Properties predicted by machine learning.

## crystalline Cr3V–a-ZrO2 interface, with 2 interfacial O atoms per nm²
ML-r2SCAN results
remark: a learned potential made the glass
unrelaxed work of adhesion: 3.52 J/m2

## Sb(GeH3)(N3)2 in P-1, no. 2
ML-r2SCAN+rVV10 results
average electron effective mass: 1.01 m_e

## Tl3O4 in Fd-3m, no. 227, (311) surface
ML-r2SCAN results
work function Φ: 5.17 eV

## Mg2CoN2 in R-3m, no. 166, (10-11) surface
ML-r2SCAN results
VBM depth below vacuum: 3.40 eV

## Se2O3(PO4)2 in Pnma, no. 62, Br substituting for O
ML-r2SCAN with HSE06 band edges results
remark: further charges may be stable
E(+/0) - E_VBM: 2.33 eV

## YCu3Sc2S6 in P2/m, no. 10, antisite S on the Y sublattice
ML-DD-RSH-CAM results
remark: further charges may be stable
E(0/-) - E_VBM: 0.77 eV

## Cr3Co5 in Cmmm, no. 65, (010) surface
ML-r2SCAN results
work function Φ: 4.45 eV

## Zr2BaTi in P63/mmc, (10-11) surface
ML-PBEsol results
γ_surf: 0.87 J/m2

## amorphous magnesium silicon oxynitride (Si/(Mg+Si) = 0.34, N/(N+O) = 0.38)
ML-r2SCAN+rVV10 results
remark: a learned potential made the glass
Young modulus: 140 GPa

## Ba3Al2O6 in C2/m, no. 12
ML-r2SCAN results
bulk modulus: 76 GPa

## amorphous Sb51Ga16Te33
ML-r2SCAN+rVV10 results
remark: a learned potential made the glass
mass per unit volume: 5.87 g/cm³

## Sr14Mg7Zn8Ag4Au19 in Ibam
ML-r2SCAN results
formation energy from the elements: -0.60 eV/atom

## Cs6Pd2I5Br5 in P2
ML-r2SCAN+U+rVV10 results
bulk modulus: 12.0 GPa

## HgZnSeS in I212121, N on Hg's site
ML-r2SCAN+rVV10 with HSE06 band edges results
remark: further charges may be stable
E(0/-) - E_VBM: 0.82 eV

## Pt3Sn(111)–1L-SnS interface
ML-r2SCAN+rVV10 with HSE06 band edges results
remark: this method failed a lab check
ΦBn: 1.07 eV

## K3NaRu2O8 in P-4n2
ML-r2SCAN results
average linear thermal expansion coefficient at 300 K: 23.4 ppm/K

## K2AgSbS4 in Pnn2, no. 34, Si substituting for Sb, at the chemical potential limit most favorable to the defect
ML-r2SCAN+rVV10 with HSE06 band edges results
remark: further charges may be stable
energy of defect formation with the Fermi level at the gap centre: 0.10 eV

## AlSb0.1875As0.8125/Al0.25In0.75P heterojunction (substrate: InP(001))
ML-HSE06 + spin-orbit coupling results
remark: this method failed a lab check
barrier height for holes going from AlAs0.8125Sb0.1875 to In0.75Al0.25P: 0.31 eV

## Ba2AgPt3Ga4 in P-4m2
ML-r2SCAN results
formation energy from the elements: -0.74 eV/atom

## SnP3/AlN(10-10)
ML-r2SCAN with HSE06 band edges results
remark: this method failed a lab check
ΦBn: 2.27 eV

## Pt2Si(112)/ZrGeO4(001) stack
ML-r2SCAN+rVV10 results
remark: this method failed a lab check
work of interfacial separation: 0.83 J/m2

## Al0.6875In0.3125P/GaSb0.875P0.125 heterojunction (substrate: GaAs(110))
ML-HSE06 + spin-orbit coupling results
remark: this method failed a lab check
barrier height for electrons going from In0.3125Al0.6875P to GaP0.125Sb0.875: -0.05 eV

## a-SiO2/a-HfO2 (oxide layer: 75% Li + 25% Sr)
ML-r2SCAN results
remark: a learned potential made the glass; this method failed a lab check; the HfO2 is largely crystalline
threshold voltage shift: -0.965 V

## C16H10 in P21/c, no. 14
ML-r2SCAN+rVV10 results
average electron effective mass: 3.0 m_e